Compound & Method & Remark & W_sep [J/m^2] \\
\hline
Fm-3m LiF(100) on Pn-3m SiC2N4(111) & ML-r²SCAN+rVV10 & this method failed a lab check & 0.56 \\